Estimates for ideal, clean interfaces

1. film of AlTi4N3(0001) on Co2AlSi2(0001): surrogate r2SCAN+rVV10 work of separation 4.56 J/m²
2. film of TmOI(001) on GaAs(100): surrogate r2SCAN+rVV10 work of separation 0.41 J/m²
3. film of Ir2Si(010) on Rh(110): surrogate r2SCAN+rVV10 work of separation 4.63 J/m²
4. film of TaN(10-10) [P-6m2] on CoSi2(110): surrogate r2SCAN+rVV10 work of separation 2.63 J/m²
5. film of SrHCl(001) on AlGaAs2(100) [zincblende (110)]: surrogate r2SCAN+rVV10 work of separation 0.2 J/m²
6. film of HfMo2(111) on Li2Te(110): surrogate r2SCAN+rVV10 (remark: this method failed a lab check: work of separation) work of separation 1.54 J/m²
7. film of V3Sn(100) on TbTe(100): surrogate r2SCAN+rVV10 work of separation 1.64 J/m²
8. film of Cs2S(001) on SrCaSi(100): surrogate r2SCAN+rVV10 work of separation 0.62 J/m²